Task: estimate the ML-r²SCAN with HSE06 band edges result for the point defect Li_Hg in Ag4 Ge2 Hg1 S7 [Cc] (remark: further charges may be stable).
Answer: transition level above valence band (0/-1) 0.08 eV

Q: What does ML-r²SCAN with HSE06 band edges give for the PtSn₂/CdSe(000-1) contact (remark: this method failed a lab check)?
A: The electron barrier is 0.14 eV.

Q: What does ML-r2SCAN give for Na1 O21 Sr3 Ta3 Ti5(001) surface [Cmc2₁]?
A: The surface energy is 1.14 J/m2.

Task: estimate the ML-r²SCAN with HSE06's shift result for amorphous Ge33Sb10S42Te15 (remark: a learned potential made the glass; this method failed a lab check).
Answer: predicted Tauc gap 1.05 eV

Q: What does ML-r²SCAN+U+rVV10 give for vacancy-ordered double perovskite Cs₂TiCl₆?
A: The bulk modulus is 16.5 GPa.

Task: estimate the ML-r²SCAN+rVV10 with HSE06 band edges result for the point defect O_Te in In1 Te1 [R-3m] (remark: further charges may be stable).
Answer: transition level above valence band (0/-1) 0.83 eV

Q: What does an ML model of an optimally tuned hybrid with spin-orbit coupling give for RaHgO2 [R-3m]?
A: The predicted band gap is 4.56 eV.

Q: What does ML-r²SCAN with HSE06 band edges give for Sc on Ca's site in CaAs2O6 [Cc] (in the growth that favours it most) (remark: further charges may be stable)?
A: The formation energy with Fermi level in mid gap is 0.57 eV.

Q: What does ML-r2SCAN give for Cr3 Mo1 O12 [Imm2]?
A: The bulk modulus is 21.3 GPa.

Q: What does ML-r2SCAN give for BaSi deposited on amorphous ZrO₂ (remark: a learned potential made the glass; this method failed a lab check)?
A: The effective work function is 3.56 eV.

Task: estimate the ML-r²SCAN+rVV10 result for the Ga(010)–1L-InSe interface.
Answer: unrelaxed work of separation 0.41 J/m²

Task: estimate the ML-r2SCAN result for amorphous silicon tantalum titanium oxide (Ta/(Si+Ta+Ti) = 0.32, Ti/(Si+Ta+Ti) = 0.05) (remark: a learned potential made the glass).
Answer: predicted gap with tail states 3.91 eV

Q: What does ML-r²SCAN+rVV10 give for Ag1 Mo1 Sb2 Se5 [C2/m]?
A: The bulk modulus is 37.0 GPa.

Q: What does ML-HSE06 give for the point defect N_O in anti-K2NiF4-type Ca₄Bi₂O (remark: further charges may be stable)?
A: The transition level above valence band (0/-1) is 0.00 eV.

Q: What does ML-r2SCAN give for Ge1 La1 Pd1 [P2₁/c]?
A: The bulk modulus is 87 GPa.

Task: estimate the ML-r2SCAN result for Cu1 Ni2 Sc1 [Imm2].
Answer: plasma frequency 3.95 eV

Task: estimate the ML-r²SCAN+U result for B1 H2 N1 O1(010) surface [Cc] (from the bulk band edges).
Answer: ionization energy 6.35 eV

Q: What does ML-r2SCAN give for Gd10S19 [P42/n]?
A: The hole mass is 1.53 m_e.

Q: What does ML-r2SCAN give for Ge3 Zr1(021) surface [Cmcm]?
A: The surface energy is 1.02 J/m2.

Task: estimate the ML-r2SCAN result for Ca2 K6 Li1 Pb12 Rb3 [Cmcm].
Answer: static permittivity 19.4

Task: estimate the ML-r2SCAN result for the point defect Vac_O⁰ in Ca1 O7 Te2 Zn1 [Ama2] (O-rich).
Answer: defect formation energy 1.98 eV

Q: What does ML-r2SCAN give for Ca10 Mn3 O18 Sr5 [R3m] (at 300 K)?
A: The isotopically pure lattice thermal conductivity is 3.6 W/(m K).

Task: estimate the ML-HSE06 result for Ga2 Na2 Te3(01-12) surface [R32] (from the bulk band edges).
Answer: ionization energy 4.68 eV

Q: What does ML-r2SCAN give for a neutral Ni vacancy in LaMg5Ni2 [Immm] (Ni-rich)?
A: The defect formation energy is 0.54 eV.

Task: estimate the ML-r2SCAN result for Co4 Ga1 Zn7 [P4/mmm].
Answer: bulk modulus 123 GPa

Q: What does ML-r²SCAN+rVV10 give for a-Ag–S (7 at.% Ag and 93 at.% S) (remark: a learned potential made the glass)?
A: The density is 2.54 g/cm³.

Task: estimate the ML-r2SCAN result for one yttrium and one palladium atom with their lattice sites swapped in Pd1 Y1 [Cmcm] (charge: 0).
Answer: energy to exchange two nearby atoms 3.13 eV

Task: estimate the ML-r²SCAN+rVV10 with HSE06 band edges result for monolayer MoSSe (Se side down) on Cd(10-10) (remark: this method failed a lab check).
Answer: electron barrier 0.68 eV

Q: What does ML-HSE06 on a learned potential's paths give for Oᵢ migration in Bi2 K1 O6 [P-31m] (path: the easiest)?
A: The migration barrier is 1.32 eV.

Q: What does ML-r2SCAN give for O5 Ta1 V1 [Cc]?
A: The electronic permittivity by r2SCAN is 4.63.

Task: estimate the ML-r2SCAN result for Cd3 O5 Te1(010) surface [P2₁].
Answer: ionization energy 5.81 eV

Q: What does ML-DD-RSH-CAM give for the point defect Co_Zn in Ca1 Sb2 Zn2 [P-3m1] (remark: further charges may be stable)?
A: The transition level above valence band (+1/0) is 0.01 eV.